Estimated by a model fitted to DFT

Compound, Functional, Remark, Result
Pnnm PtGe2(010) on I4/mcm Zr2Ni(211), estimated r²SCAN+rVV10, -, interface separation energy 3.4 J m⁻²
SrGeTeO6(0001) on top of Ba3As2O8(0001), estimated r²SCAN+rVV10, -, interface separation energy 1.2 J m⁻²
YPt3(100) on top of ZnSe(100), estimated r²SCAN+rVV10, this method failed a lab check: work of separation, interface separation energy 2.2 J m⁻²
Pr2O2S(0001) on top of Bi2Te3(0001), estimated r²SCAN+rVV10, -, interface separation energy 0.3 J m⁻²
AcCl3(10-10) on top of Cs2TeBr6(111), estimated r²SCAN+rVV10, -, interface separation energy 0.2 J m⁻²
LuS(100) on top of PdGa(100), estimated r²SCAN+rVV10, -, interface separation energy 1.8 J m⁻²
hexagonal NbN(10-10) on top of Cu2GeTe3(010), estimated r²SCAN+rVV10, -, interface separation energy 0.5 J m⁻²
Pnma Ir2Si(010) on P2/c ScNbO4(110), estimated r²SCAN+rVV10, this method failed a lab check: work of separation, interface separation energy 1.2 J m⁻²
Pt5Se4(001) on top of Cu2S(101), estimated r²SCAN+rVV10, this method failed a lab check: work of separation, interface separation energy 0.8 J m⁻²
AgMg(110) on a KBr(001) substrate, estimated r²SCAN+rVV10, this method failed a lab check: a work of adhesion's change between two substrates, work of interfacial separation per unit area 0.3 J m⁻²
Fe3Al(100) on top of Ca3WO6(001), estimated r²SCAN+rVV10, this method failed a lab check: work of separation, interface separation energy 2.1 J m⁻²
P4/mmm CoPt(100) on Fm-3m MgO(100), estimated r²SCAN+rVV10, this method failed a lab check: work of separation, interface separation energy 1.1 J m⁻²